# Approximate values from a learned model for real and hypothetical materials

At the ML-r2SCAN+rVV10 level, CsNaSe2 in Pmc21 shows a shear modulus of elasticity of 9 GPa. According to ML-DFT (r2SCAN), a neutral Si monovacancy (V_Si) in RhLaSi₂ in Cmcm (Si-rich) has a formation enthalpy of 1.7 eV. According to ML-r2SCAN with hybrid band edges, amorphous Al₀.₅Si₀.₅O₁.₀₇N₀.₄₆ deposited on GaP (remark: a learned potential made the glass; this method failed a lab check) has a conduction-band offset ΔE_c (Al₀.₅Si₀.₅O₁.₀₇N₀.₄₆ minus GaP) of 2.3 eV. According to ML-r2SCAN+rVV10 with HSE06 band edges, Cr (110) on Ca-terminated CaZrO₃ (010) (orthorhombic perovskite type) has an electron injection barrier of 1.3 eV. At the ML-DFT (r2SCAN) level, Pd2RhSb in F-43m shows a room-temperature resistivity of 19 μΩ·cm. At the ML-DFT (r2SCAN) level, Be₅Ni₃Co in I4mm shows an E_form of -0.4 eV per atom. At the ML-DFT (r2SCAN) level, a neutral Mo monovacancy (V_Mo) in MoTiSi₂ in P2₁/m (Mo-rich) shows a formation enthalpy of 2.4 eV. At the ML-G0W0 with spin-orbit coupling level, AlNiSm₃S₇ in P6₃ (remark: 4f levels left out) shows a predicted bandgap energy of 2.7 eV. According to ML-hybrid DFT (HSE06), Ni on Li's site in Li7TaO6 in R3 (remark: further charges may be stable) has a (+/0) donor level above the valence band of 3.5 eV. According to ML-r2SCAN+rVV10, a dilute Si solute in P in Cmce has a solution energy relative to the elemental solute of 0.7 eV. According to ML-DFT (r2SCAN), Na2H in P-3m1 has a room-temperature resistivity of 8 μΩ·cm. At the ML-DFT (r2SCAN) level, KGaSe₂O₈ in C2/m shows a m_e* of 0.6 m_0.